Estimates, from a fitted model

# ML-estimated enthalpy of formation [eV/atom]; ML-estimated compression modulus [GPa]; ML-estimated melting point [kelvin]; ML-estimated room-temperature thermal conductivity [W/(m K)]; ML-estimated Debye characteristic temperature [kelvins]
GdSCl: -2.48 61 1480 1.40 250
Co₇Si: -0.16 191 1527 31.4 470
AgCP: 0.57 39.5 755 4.38 240
LaRhS₃: -1.49 98 1605 2.40 330
Sr2HP: -0.97 35.8 1472 2.60 290
La2C2SN4: -1.13 73 1497 3.21 330
Er1.22Mn0.78O3: -3.22 161 2172 3.47 410
Lu₀.₇₂Tm₀.₂₄Te: -1.50 64 2009 9.4 180
Cs2O7S2: -1.91 17.2 711 1.13 190
MnV5: -0.09 167 1833 32.3 430
Li₃MoN₃: -0.70 59 1212 5.4 500
NiH6SO7: -1.24 41.4 672 2.45 460
Na₃BiSe₃: -0.93 24.1 966 0.67 190
Na₃GdNi₂I₁₀: -1.04 15.8 757 0.60 130
Na4SiSn2Cl12: -1.58 15.8 537 0.51 180
Ni₃O₂: -0.86 177 1511 29.5 460
PdFe2O4 (space group Fd-3m): -1.41 172 1598 7.7 440
F₄RbYb: -3.89 49.4 1315 2.07 280
Si₂TiGa: -0.44 122 1409 32.8 570
Mn₂V₃SbP: -0.47 118 1535 4.89 400
Ca₃GeBr₁₀: -1.77 17.2 701 0.56 160
AuS: -0.04 34.7 858 4.08 140
SrAl: -0.24 32.3 1124 6.9 270
GdCo₀.₉₅Cu₀.₀₅O₂.₉₆₈: -2.59 177 1970 5.1 440